Values estimated by a neural network for possibly hypothetical materials (not calculations)

With ML-RPBE, we obtain for a Sn7Ge3(20-1) slab (C2/m, monoclinic) an adsorption energy of O by RPBE of 0.50 eV.

Calculations on amorphous Sb61Ta32Ti7 oxide with ML-r²SCAN (remark: a learned potential made the glass) yield a formation energy of -2.17 eV/atom.

With ML-r²SCAN, we obtain for amorphous Zr-Al-B-Ta alloy (26 at.% Al, 18 at.% B and 4 at.% Ta, balance Zr) (remark: a learned potential made the glass) a density of 5.80 g/cm³.

Calculations on Te at the Sb position in potassium antimonide (K3Sb) (Fm-3m, cubic) (optimal growth conditions for forming the defect) with ML-r2SCAN+rVV10 with HSE06 band edges (remark: further charges may be stable) yield a formation energy with Fermi level in mid gap of 0.02 eV.